Properties predicted by machine learning for materials that may not exist

[ML-r²SCAN] SnGaCo4Ru2 (R-3m): spin polarization of the current = 84 %
[ML-r2SCAN+U] Ru2ThCeBa4O12 (P1): estimated minimum direct energy gap = 0.64 eV
[ML-r2SCAN+rVV10] C2H2F2N2PbS2 (P212121): ratio of bulk modulus to shear modulus = 2.17
[ML-r2SCAN with HSE06 band edges] ScBi3O6 (R-3), Tl_Bi center, growth conditions most conducive to defect formation (remark: further charges may be stable): formation energy in the +1 charge state with the Fermi level at the valence band maximum = 0.12 eV
[ML-r²SCAN] VTiNiS4 (Imma): density of electronic states at ε_F = 0.343 per eV per atom
[ML-r²SCAN] Cu6GdO8I (Fm-3m): Weiss temperature θ_W = 57 K
[ML-r2SCAN shifted to the HSE06 gap] SrBa3Ge12Se16 (P21/c): threshold energy for direct absorption of 10 per micrometer = 2.23 eV
[ML-r2SCAN+rVV10] ScYNa2Te4 (P2/m): estimated minimum direct energy gap = 1.30 eV